ML estimates (not first-principles results)

amorphous titanium strontium oxide (Sr/(Ti+Sr) = 0.15) by ML-r2SCAN with HSE06's shift (remark: a learned potential made the glass; this method failed a lab check) -> estimated optical band gap Eg from the Tauc plot 4.13 eV
junction between InAs and In0.0625Al0.9375Sb, coherently strained to (001)-oriented InAs by ML-HSE06 + spin-orbit coupling (remark: this method failed a lab check) -> conduction band offset of the second layer with respect to the first layer 1.36 eV
Zn2PdO4 [P21/c] by ML-DD-RSH-CAM with spin-orbit coupling -> estimated electronic band gap 2.86 eV
Sr3Ti2O7 [Cmcm], O diffusion via vacancies, ion charge: -2, path: the easiest by ML-HSE06 on a learned potential's paths -> migration barrier 0.65 eV
Tm2O2S [P-3m1] by ML-HSE06 -> optical dielectric constant 4.52
Mg2TiON2 [P-3m1], 300 K by ML-r2SCAN+U -> kL (no isotope scattering) 11.5 W m-1 K-1
Cs8Mg11GeS16 [P1], Cu incorporated on the Mg sublattice by an ML model of the study of a defect (r2SCAN, against HSE06's band edges, with one trapped carrier's self-interaction removed) (remark: further charges may be stable) -> defect formation energy at mid-gap under the most favorable growth conditions 0.38 eV
MgBe5Sn3P8(101) surface [C222] by ML-r2SCAN -> ionization energy 5.43 eV
C2H4CdN8O2 [P-1], pair of C_Cd and Cd_C antisite defects, charge: 0 by ML-r2SCAN -> energy cost of swapping two nearby atoms 3.32 eV
Ca2ZnO3 [P-3m1], N incorporated on the O sublattice by ML-HSE06 (remark: further charges may be stable) -> ε(0/+1) − Ev 1.22 eV
Pd(111) on ZnTiO3(0001) (ilmenite structure) by ML-r2SCAN+rVV10 (remark: this method failed a lab check) -> work of separation W_sep 1.25 J m-2
MoAu/amorphous HfO2 gate stack by ML-r2SCAN (remark: a learned potential made the glass) -> rigid work of separation 1.16 J m-2
Au2Bi contact on ZnSe(001) by ML-r2SCAN -> interface energy 0.46 J m-2
CaRu(BO3)2 [R-3], O diffusion via vacancies, ion charge: -2, path: the easiest by ML-HSE06 on a learned potential's paths -> migration barrier 1.08 eV
WNb(210) surface [P42/mmc] by ML-r2SCAN -> vacuum work function 4.11 eV
BaAgOTe3 [P21/m] by ML-r2SCAN+rVV10 -> formation energy from the elements -1.02 eV per atom
NaTiW3Ge8N16 [P-6m2] by ML-r2SCAN -> bulk modulus B0 95 GPa
CaV5N7 [Cmcm] by ML-r2SCAN+U -> plasma energy 1.82 eV
Cs7Dy7Mg2Se5S11 [C2] by ML-HSE06 -> optical dielectric constant 4.62
Pb(001) bonded to ThO2(110) by ML-r2SCAN+rVV10 with HSE06 band edges -> n-type SBH 3.17 eV
a-GaZrSiOx (Ga:Zr:Si = 57:35:8) by ML-r2SCAN (remark: a learned potential made the glass) -> static relative permittivity εr 14.3
CuSb3(GeO4)6 [R3] by ML-r2SCAN (remark: without LO-TO splitting) -> highest-frequency Γ mode without LO–TO splitting 918 cm^-1
RuP4(100) surface [P-1] by ML-r2SCAN -> surface energy 1.40 J m-2
a-Ge–Sb–S (9 at.% Ge, 19 at.% Sb and 72 at.% S) by ML-r2SCAN with HSE06's shift (remark: a learned potential made the glass; this method failed a lab check) -> estimated optical band gap Eg from the Tauc plot 2.03 eV
largely disordered Cu3Zr on amorphous SiO2 by ML-r2SCAN (remark: a learned potential made the glass) -> rigid work of separation 2.12 J m-2
single-layer antimonene/Ni(111) by ML-r2SCAN+rVV10 -> unrelaxed W_sep 1.63 J m-2
amorphous C34N23H26Si17 at 2.001 g/cm³ by ML-r2SCAN+rVV10 (remark: a learned potential made the glass) -> Young's modulus of elasticity 104 GPa
Zr2IrC(10-12) surface [P63/mmc] by ML-r2SCAN -> vacuum work function 3.35 eV
Bi15Se19 [P63/m], neutral vacant Se site, Se-rich chemical potentials by ML-r2SCAN -> formation energy 1.10 eV
cubic DyH2(111) grown on rhombohedral Ti2O3(0001) by ML-r2SCAN+rVV10 (remark: this method failed a lab check) -> work of separation W_sep 1.75 J m-2
a-Hf-La-O-N (cation ratio Hf:La = 62:38, N/(N+O) = 0.28) by ML-r2SCAN+rVV10 (remark: a learned potential made the glass) -> ΔEf -3.15 eV per atom
KCeAuSe3 [Cmcm], Ba incorporated on the K sublattice, growth conditions giving the lowest defect formation energy by ML-r2SCAN+rVV10 with HSE06 band edges (remark: further charges may be stable) -> defect formation energy at mid-gap 0.25 eV